Surrogate-model predictions

We ran estimated DFT (r2SCAN) on silicon-vacancy-assisted migration of silicon-site cobalt in C54 TiSi2 (Fddd) and found that its migration barrier is 1.36 eV.
We ran ML-estimated DFT (r2SCAN) on nitrogen hopping between interstitial positions in θ-Al2O3 (C2/m) (q = +3) and found that its migration barrier is 1.28 eV.
When carbon-vacancy-assisted migration of carbon-site sulfur in diamond-cubic C (Fd-3m) (q = -2) is calculated with ML-DFT (r2SCAN), the migration barrier is 7.53 eV.
When iron hopping between interstitial positions in α-quartz GeO2 (P3_121) (q = 0) is calculated with estimated DFT (r2SCAN), the migration barrier is 0.42 eV.
When platinum hopping between interstitial positions in ordered crystalline ZnGaInO4 (P2/m) (q = +1) is calculated with surrogate DFT (r2SCAN), the migration barrier is 1.15 eV.
We ran ML-predicted hybrid DFT (HSE06) on hafnium hopping between interstitial positions in zinc-blende CdTe (F-43m) (q = 0) and found that its migration barrier is 1.13 eV.
When silicon hopping between interstitial positions in zinc-blende GaP (F-43m) (q = +4) is calculated with ML-estimated DFT (r2SCAN), the migration barrier is 2 eV.
We ran ML-predicted DFT (r2SCAN) on Ta migration by the interstitial mechanism in Sc2O3 (Ia-3) (bixbyite, charge +5) and found that its migration barrier is 2.31 eV.
We ran surrogate hybrid DFT (HSE06) on manganese hopping between interstitial positions in bixbyite Y2O3 (Ia-3) (q = 0) and found that its migration barrier is 0.76 eV.
We ran ML-predicted DFT (r2SCAN) on silver-vacancy-assisted migration of silver-site niobium in fcc Ag (Fm-3m) and found that its migration barrier is 0.64 eV.
We ran ML-predicted DFT (r2SCAN) on bromine hopping between interstitial positions in rhombohedral AlLaO3 (R-3c) (q = +3) and found that its migration barrier is 1.79 eV.
When gold hopping between interstitial positions in tetragonal ZrO2 (P4_2/nmc) (q = -1) is calculated with ML-predicted DFT (r2SCAN), the migration barrier is 1.37 eV.
When Ni migration by the interstitial mechanism in HfO2 (Pca21) (polar orthorhombic, charge +1) is calculated with surrogate DFT (r2SCAN), the migration barrier is 1.78 eV.
We ran estimated hybrid DFT (HSE06) on titanium hopping between interstitial positions in wurtzite ZnO (P6_3mc) (q = +3) and found that its migration barrier is 1.24 eV.
We ran ML-DFT (r2SCAN) on yttrium hopping between interstitial positions in β-Ga2O3 (C2/m) (q = +3) and found that its migration barrier is 1.2 eV.
When Si migration by the interstitial mechanism in ZnTe (F-43m) (zinc-blende, charge +2) is calculated with ML-predicted DFT (r2SCAN), the migration barrier is 0.74 eV.